Estimated by a model fitted to DFT

Q: What does estimated r2SCAN+rVV10 give for In(101) on top of HoAs(100)?
A: The W_sep is 0.91 J/m².

Q: What does estimated r2SCAN+rVV10 give for MgCu2(100) on top of LaBi(100)?
A: The W_sep is 1.79 J/m².

Q: What does estimated r2SCAN+rVV10 give for Pd(001)/TiAl-terminated Ti3AlC(001) (remark: this method has passed no lab check, and failed one on pairs that react)?
A: The W_sep is 4.51 J/m².

Task: estimate the estimated r2SCAN+rVV10 result for P63/mmc Hf(0001) on F-43m SiGe(110) (remark: this method failed a lab check: work of separation).
Answer: W_sep 3.52 J/m²

Q: What does estimated r2SCAN+rVV10 give for ZrGe2(010) on top of Li2Te(110) (remark: this method failed a lab check: work of separation)?
A: The W_sep is 0.66 J/m².

Q: What does estimated r2SCAN+rVV10 give for R-3m PtCoO2(11-20) on Pm-3m FeCo(110)?
A: The W_sep is 3.01 J/m².

Q: What does estimated r2SCAN+rVV10 give for Pa(110) on top of Cu(111)?
A: The W_sep is 3.59 J/m².

Task: estimate the estimated r2SCAN+rVV10 result for Ni(001) on NiSi(210) (MnP structure) (remark: this method has passed no lab check, and failed one on pairs that react).
Answer: W_sep 4.16 J/m²

Q: What does estimated r2SCAN+rVV10 give for TiO2(100) [P4_2/mnm] on top of LiI(100)?
A: The W_sep is 0.26 J/m².

Task: estimate the estimated r2SCAN+rVV10 result for Li(100) on top of K2S3(010) (remark: this method failed a lab check: work of separation).
Answer: W_sep 1.71 J/m²

Q: What does estimated r2SCAN+rVV10 give for fcc Co(100) on top of CoSn(10-10)?
A: The W_sep is 3.09 J/m².

Q: What does estimated r2SCAN+rVV10 give for Pm-3m TbMg(110) on Pnma NdGaO3(110) (remark: this method failed a lab check: work of separation)?
A: The W_sep is 2.19 J/m².